Values estimated by a neural network for materials that may not exist (not first-principles results).

We ran ML-r²SCAN on Rb5SnPbCl11 [Fm-3m] and found that its bulk modulus is 17 GPa.
When a cubic BaF2(110)/cubic Mg2Ge(110) junction, lattice match 3 is calculated with ML-r2SCAN+rVV10 (remark: this method failed a lab check), the interfacial work of separation is 0.9 J/m².
When the Rh-Zn compound RhZn2 [I41/amd] is calculated with ML-r²SCAN, the plasma frequency is 4.7 eV.
We ran ML-r²SCAN on Ir in Ti at 500 K and found that its segregation free energy at grain boundaries (ΔF_seg) is -0.5 eV.